Estimates from a network trained on simulations for known or invented materials.

[ML-hybrid DFT (HSE06)] 57.1SiO2·17.1Ta2O5·15Y2O3·10.7Al2O3 glass (remark: a learned potential made the glass): estimated bandgap with tail states = 5.21 eV
[ML-DFT (r2SCAN)] 90SiO2·10MgO glass (remark: a learned potential made the glass): estimated bandgap with tail states = 4.81 eV
[ML-hybrid DFT (HSE06)] Ge11Te89 glass (remark: a learned potential made the glass): estimated band gap excluding tail states = 1.17 eV
[ML-hybrid DFT (HSE06)] amorphous Si48Ta33La19 oxynitride with 16% N (remark: a learned potential made the glass): estimated bandgap with tail states = 4.13 eV
[ML-DFT (r2SCAN)] amorphous Ta76La17Sc7 oxide (remark: a learned potential made the glass): estimated bandgap with tail states = 3.72 eV
[ML-hybrid DFT (HSE06)] As43Sb15Se42 glass (remark: a learned potential made the glass): estimated band gap excluding tail states = 1.86 eV
[ML-DFT (r2SCAN)] 81SiO2·16.1Ta2O5·3Sc2O3 glass (remark: a learned potential made the glass): estimated bandgap with tail states = 4.05 eV
[ML-hybrid DFT (HSE06)] Si9Sb10Te37Se44 glass (remark: a learned potential made the glass): estimated band gap excluding tail states = 1.61 eV
[ML-r2SCAN+D3] Pt12As44Te11S33 glass (remark: a learned potential made the glass): estimated band gap excluding tail states = 1.54 eV
[ML-DFT (r2SCAN)] 65SiO2·18TiO2·17MgO glass (remark: a learned potential made the glass): estimated bandgap with tail states = 3.14 eV
[ML-hybrid DFT (HSE06)] 78SiO2·22SrO glass (remark: a learned potential made the glass): estimated bandgap with tail states = 5.42 eV
[ML-DFT (r2SCAN)] Si0.53Al0.47O1.24N0.35 glass (remark: a learned potential made the glass): estimated bandgap with tail states = 3.68 eV
[ML-hybrid DFT (HSE06)] amorphous Si33Mg32Ti24Sc11 oxide (remark: a learned potential made the glass): estimated bandgap with tail states = 4.57 eV
[ML-DFT (r2SCAN)] 51.5Al2O3·34.8MgO·13.6TeO2 glass (remark: a learned potential made the glass): estimated bandgap with tail states = 3.52 eV
[ML-DFT (r2SCAN)] 54.4MgO·34.9SiO2·8.2TiO2·2.6Al2O3 glass (remark: a learned potential made the glass): estimated bandgap with tail states = 3.45 eV
[ML-hybrid DFT (HSE06)] amorphous As oxide (remark: a learned potential made the glass): estimated bandgap with tail states = 4.31 eV